tetragonal Mg8AsP3Pd24 (space group No. 123) by ML-r²SCAN -> ħω_p 3.18 eV
tetragonal Sr4Co3SiNi4 (space group No. 139) by ML-r²SCAN -> ħω_p 2.18 eV
orthorhombic MgZn4AgPd2 (space group No. 38) by ML-r2SCAN, from the Fermi surface -> mean plasma energy ħω_p 6.83 eV
tetragonal Eu6NiPtAu4 (space group No. 132) by ML-r²SCAN -> ħω_p 3.12 eV
tetragonal La2SbTe3 (space group No. 115) by ML-r2SCAN+rVV10 -> ħω_p 4.73 eV
hexagonal Sr4Mg6AlAg4 (space group No. 187) by ML-r²SCAN -> ħω_p 3.89 eV
tetragonal Fe2Ni5 (space group No. 123) by ML-r²SCAN -> ħω_p 6.32 eV
monoclinic Y4NiCu3 (space group No. 6) by ML-r²SCAN -> ħω_p 3.07 eV